Surrogate-model predictions

With ML-estimated r2SCAN+rVV10, we obtain for a hexagonal MoTe2 (0001)/rhombohedral Ba2PCl (0001) stack a work of interfacial separation of 0.2 J m-2.
Calculations on a hexagonal WB2 (0001)/hexagonal YSi2 (11-20) stack with ML-estimated r2SCAN+rVV10 yield a work of interfacial separation of 3.6 J m-2.